Wherever a method is named below, the value is a machine-learned estimate of what it would give, not a calculation or measurement. Some random noise has been added.

Property: segregation energy (minimum dopant energy over interface sites minus its energy within the semiconductor); system: a single Pd interstitial at the junction of Ta (bcc) and SiGe(110) (remark: an idealized interface); estimated r²SCAN value: about -1.96 eV.
For an extra Mn atom between lattice sites at the interface of Ge(100) with an overlayer of amorphous SiO₂ (remark: an idealized interface; a learned potential made the glass), estimated r²SCAN gives the segregation energy (energy change on moving the dopant from inside the semiconductor to its most stable interface site) as -0.90 eV.
Estimated r²SCAN | substitutional C on the Si site at the interface between Ca₅Ge₃ (relaxed from COD 1525750) and Si(110) (remark: an idealized interface) | bulk-to-interface segregation energy | -0.70 eV
Checked the estimated r²SCAN interfacial segregation energy (energy at the preferred interface site, taking the semiconductor interior as zero) for an extra B atom between lattice sites at the interface that Si(100) forms with RhSb (relaxed from COD 9009911) (remark: an idealized interface) and got -2.8 eV.
